| crystal | functional | remark | interfacial work of separation [J/m2] |
|---|---|---|---|
| Pd2Si (10-10) [P-62m]/TaRuSb (110) [F-43m] | ML-r2SCAN+rVV10 | this method failed a lab check | 3.11 |
| P4/mmm NbRu(111) on Pm-3m KMnF3(100) | ML-r2SCAN+rVV10 | this method failed a lab check | 1.70 |
| Pt (100) [Fm-3m]/Rh (110) [Fm-3m], fit 3 | ML-r2SCAN+rVV10 | this method failed a lab check | 4.95 |
| Bi2GeTe4 (0001) [R-3m]/Na2HgO2 (110) [I4/mmm], fit 4 | ML-r2SCAN+rVV10 | this method failed a lab check | 0.27 |